Properties predicted by machine learning (not first-principles results).

ML-r²SCAN gives SiNb4Sb4 in I4/m a resistivity times mean free path along best axis of 20.7 ×10⁻¹⁶ Ω m². ML-r²SCAN gives Ni7Co3GaSr2P4 in P-6m2 a resistivity times mean free path along best axis of 14.5 ×10⁻¹⁶ Ω m². ML-r²SCAN predicts that W10V2N13 in I4/mmm has a resistivity times mean free path along best axis of 12.5 ×10⁻¹⁶ Ω m². ML-r²SCAN gives Au4NiY in Pmma a resistivity times mean free path along best axis of 13.6 ×10⁻¹⁶ Ω m². ML-r²SCAN predicts that Sn3Co6S2 in P-3m1 has a resistivity times mean free path along best axis of 35.3 ×10⁻¹⁶ Ω m². ML-r²SCAN predicts that Mo2FeMn3Ti9 in P3m1 has a resistivity times mean free path along best axis of 15.4 ×10⁻¹⁶ Ω m². ML-r2SCAN+rVV10 predicts that RhBi4 in Cmce has a resistivity times mean free path along best axis of 21.3 ×10⁻¹⁶ Ω m². ML-r²SCAN predicts that ZrCo2Y in P4/mmm has a resistivity times mean free path along best axis of 14.6 ×10⁻¹⁶ Ω m². ML-r²SCAN predicts that AuPd3Sc2Si4 in P-4m2 has a resistivity times mean free path along best axis of 12.7 ×10⁻¹⁶ Ω m². ML-r²SCAN gives Hf5Ge4Ga in P4/mmm a resistivity times mean free path along best axis of 13.3 ×10⁻¹⁶ Ω m². ML-r²SCAN predicts that La5Pr5Al6 in Fmm2 has a resistivity times mean free path along best axis of 28.4 ×10⁻¹⁶ Ω m². ML-r²SCAN predicts that V8GaSe9 in R3m has a resistivity times mean free path along best axis of 96 ×10⁻¹⁶ Ω m². ML-r²SCAN predicts that Au4NiLaGe2 in P-3m1 has a resistivity times mean free path along best axis of 12.7 ×10⁻¹⁶ Ω m². ML-r²SCAN gives Rh6NiW5 in Immm a resistivity times mean free path along best axis of 11.0 ×10⁻¹⁶ Ω m². ML-r²SCAN gives La3GeBa in C2/m a resistivity times mean free path along best axis of 35.1 ×10⁻¹⁶ Ω m². ML-r2SCAN+U gives Cu2GaFe3P6O24 in P1 a resistivity times mean free path along best axis of 162 ×10⁻¹⁶ Ω m².